Learned estimates of DFT results for known or invented materials

1. FeSn4 (Cmme, orthorhombic): ML-r2SCAN meta-GGA ħω_p 3.7 eV
2. F-43m ZnS(100) on P63/mmc MoTe2(0001): ML-r2SCAN+rVV10 (remark: this method failed a lab check) work of separation 0.4 J/m2